Q: What does ML-DFT-r2SCAN give for Ti₅N₆ (space group No. 67)?
A: The energy of cohesion is 6.50 eV/atom.

Q: What does ML-DFT-r2SCAN give for Ag₂Au₃Re₇ (space group No. 10)?
A: The energy of cohesion is 5.70 eV/atom.

Task: estimate the ML-DFT-r2SCAN result for InAl4B7 (space group P-3m1).
Answer: energy of cohesion 5.03 eV/atom

Q: What does ML-DFT-r2SCAN give for Zr6Al2GeB8 (space group C2/m)?
A: The energy of cohesion is 6.44 eV/atom.

Task: estimate the ML-DFT-r2SCAN result for Nb₃TeSe₃ (space group No. 176).
Answer: energy of cohesion 5.04 eV/atom

Q: What does ML-r²SCAN+rVV10 give for ZnTlTe (space group No. 8)?
A: The energy of cohesion is 2.47 eV/atom.

Task: estimate the ML-DFT-r2SCAN result for Zr₄ZnC₂Sb (space group No. 187).
Answer: energy of cohesion 6.03 eV/atom

Q: What does ML-DFT-r2SCAN give for HfPd₃B₄ (space group No. 176)?
A: The energy of cohesion is 5.76 eV/atom.

Q: What does ML-DFT-r2SCAN give for Gd₃AsO₇ (space group No. 62)?
A: The energy of cohesion is 6.23 eV/atom.

Q: What does ML-DFT-r2SCAN give for Ti₄Ir₄Pd (space group No. 12)?
A: The energy of cohesion is 6.53 eV/atom.

Q: What does ML-DFT-r2SCAN give for Rh₄Ir₆CdLa₅ (space group No. 6)?
A: The energy of cohesion is 5.99 eV/atom.

Q: What does ML-DFT-r2SCAN give for Zr6AlN (space group R-3)?
A: The energy of cohesion is 5.90 eV/atom.

Q: What does ML-DFT-r2SCAN give for Ga₈BiP₇ (space group No. 121)?
A: The energy of cohesion is 3.46 eV/atom.

Q: What does ML-DFT-r2SCAN give for Ca₂Au₂Pt₃ (space group No. 20)?
A: The energy of cohesion is 4.71 eV/atom.

Q: What does ML-DFT-r2SCAN give for FeAl2Po4 (space group I-4)?
A: The energy of cohesion is 2.99 eV/atom.

Task: estimate the ML-DFT-r2SCAN result for Ti₃NiAu₂ (space group No. 65).
Answer: energy of cohesion 4.66 eV/atom

Task: estimate the ML-DFT-r2SCAN result for Au₁₃Al₅ (space group No. 12).
Answer: energy of cohesion 3.69 eV/atom

Task: estimate the ML-DFT-r2SCAN result for LiSrB₃S₆ (space group No. 9).
Answer: energy of cohesion 4.67 eV/atom

Q: What does ML-DFT-r2SCAN give for Sc₂Fe₂Ir₉Ru₂ (space group No. 12)?
A: The energy of cohesion is 6.62 eV/atom.

Q: What does ML-DFT-r2SCAN give for Ca₂PtSr (space group No. 38)?
A: The energy of cohesion is 3.53 eV/atom.

Q: What does ML-DFT-r2SCAN give for MgZnN4 (space group F222)?
A: The energy of cohesion is 3.81 eV/atom.

Q: What does ML-DFT-r2SCAN give for Sr₅GaB₂ (space group No. 99)?
A: The energy of cohesion is 3.15 eV/atom.

Task: estimate the ML-DFT-r2SCAN result for Ca₂Rh₄GeSn₃ (space group No. 160).
Answer: energy of cohesion 4.59 eV/atom

Task: estimate the ML-DFT-r2SCAN result for Rb₃NaCa₂F₉ (space group No. 164).
Answer: energy of cohesion 4.28 eV/atom

Q: What does ML-DFT-r2SCAN give for CuIn₂Ge₂Te₅ (space group No. 60)?
A: The energy of cohesion is 2.96 eV/atom.

Q: What does ML-r²SCAN+rVV10 give for LuAlSnO₄ (space group No. 62)?
A: The energy of cohesion is 6.25 eV/atom.

Task: estimate the ML-r²SCAN+rVV10 result for C₆H₁₀Cl₂N₄ (space group No. 12).
Answer: energy of cohesion 4.38 eV/atom

Task: estimate the ML-DFT-r2SCAN result for Rb2CoSi5S12 (space group P4/n).
Answer: energy of cohesion 4.18 eV/atom

Task: estimate the ML-DFT-r2SCAN result for Hf₂WNi (space group No. 225).
Answer: energy of cohesion 6.46 eV/atom

Task: estimate the ML-DFT-r2SCAN result for ZrPdAl₂ (space group No. 62).
Answer: energy of cohesion 5.03 eV/atom

Q: What does ML-r²SCAN+rVV10 give for BiS₂ (space group No. 12)?
A: The energy of cohesion is 3.30 eV/atom.

Task: estimate the ML-r²SCAN+rVV10 result for CsMgGa (space group No. 129).
Answer: energy of cohesion 2.10 eV/atom